Estimated by a model fitted to DFT

| Formula | Space group | System | Functional | Pair binding energy (Mn_Ga(-1) + Zr_Ga(+1) → Mn_Ga–Zr_Ga(0)) [eV] |
|---|---|---|---|---|
| β-Ga2O3 | C2/m | Mn on Ga's site next to Zr on Ga's site | ML-predicted HSE06 | 0.51 |